# Values estimated by a neural network (not simulated directly)

* Sn–Ga–Al–O glass (22.7 at.% Sn, 8.9 at.% Ga, 3.9 at.% Al and 64.5 at.% O): ML-r2SCAN meta-GGA (remark: a learned potential made the glass) static dielectric constant 13.5
* amorphous Al88Hf8Sr4 oxide: ML-r2SCAN meta-GGA (remark: a learned potential made the glass) static dielectric constant 9.5
* Al–Zr–Ti–O glass (23.9 at.% Al, 9.7 at.% Zr, 3.7 at.% Ti and 62.7 at.% O): ML-r2SCAN meta-GGA (remark: a learned potential made the glass) static dielectric constant 13.9
* amorphous Ge13S76Te11: ML-r2SCAN meta-GGA (remark: a learned potential made the glass) static dielectric constant 7.18
* Ti–Zr–Ta–O glass (11.7 at.% Ti, 10.5 at.% Zr, 9.5 at.% Ta and 68.3 at.% O): ML-r2SCAN meta-GGA (remark: a learned potential made the glass) static dielectric constant 23.7
* Ta–Nb–Zr–O glass (19 at.% Ta, 5.6 at.% Nb, 4.7 at.% Zr and 70.8 at.% O): ML-r2SCAN meta-GGA (remark: a learned potential made the glass) static dielectric constant 20.2
* amorphous Zn62B27Zr11 oxide: ML-r2SCAN meta-GGA (remark: a learned potential made the glass) static dielectric constant 11.8
* Sn–Ga–In–Zn–O glass (12.3 at.% Sn, 11.6 at.% Ga, 9.6 at.% In, 5 at.% Zn and 61.5 at.% O): ML-r2SCAN meta-GGA (remark: a learned potential made the glass) static dielectric constant 14.3
* Sn–In–Ga–O glass (15.8 at.% Sn, 12.9 at.% In, 8.1 at.% Ga and 63.2 at.% O): ML-r2SCAN meta-GGA (remark: a learned potential made the glass) static dielectric constant 14.7
* Zr–Al–B–O–N glass (25.7 at.% Zr, 7.3 at.% Al, 3.7 at.% B, 54.5 at.% O and 8.9 at.% N): ML-r2SCAN meta-GGA (remark: a learned potential made the glass) static dielectric constant 20.4
* Zn–W–Ge–O glass (27.4 at.% Zn, 6.5 at.% W, 6.5 at.% Ge and 59.7 at.% O): ML-r2SCAN meta-GGA (remark: a learned potential made the glass) static dielectric constant 12.4
* SnTeSe glass (atomic ratio Sn:Te:Se = 7:14:79): ML-r2SCAN meta-GGA (remark: a learned potential made the glass) static dielectric constant 12.8
* amorphous Sb32As21Se47: ML-r2SCAN meta-GGA (remark: a learned potential made the glass) static dielectric constant 23.4
* amorphous Ge8Se46Te46: ML-r2SCAN meta-GGA (remark: a learned potential made the glass) static dielectric constant 21.2
* Al–Si–O–N glass (32.9 at.% Al, 7.7 at.% Si, 48.7 at.% O and 10.7 at.% N): ML-r2SCAN meta-GGA (remark: a learned potential made the glass) static dielectric constant 8.3
* Y–Zr–Sc–Si–O glass (28.2 at.% Y, 4.3 at.% Zr, 3.9 at.% Sc, 2.3 at.% Si and 61.3 at.% O): ML-r2SCAN meta-GGA (remark: a learned potential made the glass) static dielectric constant 18.5
* Hf–Zr–Ti–Al–O glass (15.5 at.% Hf, 12.8 at.% Zr, 3 at.% Ti, 2.4 at.% Al and 66.3 at.% O): ML-r2SCAN meta-GGA (remark: a learned potential made the glass) static dielectric constant 20.8
* LaTaTe glass (atomic ratio La:Ta:Te = 66:11:23): ML-r2SCAN meta-GGA (remark: a learned potential made the glass) static dielectric constant 21.3
* amorphous Hf57Al24Zr16Sr3 oxynitride with 20% N: ML-r2SCAN meta-GGA (remark: a learned potential made the glass) static dielectric constant 19.2
* In–Sn–Si–O glass (22.2 at.% In, 12.6 at.% Sn, 2.2 at.% Si and 63 at.% O): ML-r2SCAN meta-GGA (remark: a learned potential made the glass) static dielectric constant 15.0
* Ti–Mg–Zr–O glass (29 at.% Ti, 3.4 at.% Mg, 2.1 at.% Zr and 65.5 at.% O): ML-r2SCAN meta-GGA (remark: a learned potential made the glass) static dielectric constant 29.3
* Si–Zr–Al–Ca–O–N glass (19.3 at.% Si, 9.6 at.% Zr, 5 at.% Al, 4.6 at.% Ca, 44.2 at.% O and 17.2 at.% N): ML-r2SCAN meta-GGA (remark: a learned potential made the glass) static dielectric constant 11.0
* amorphous Bi47S41Se12: ML-r2SCAN meta-GGA (remark: a learned potential made the glass) static dielectric constant 26.8
* GeTeSe glass (atomic ratio Ge:Te:Se = 22:10:68): ML-r2SCAN meta-GGA (remark: a learned potential made the glass) static dielectric constant 9.3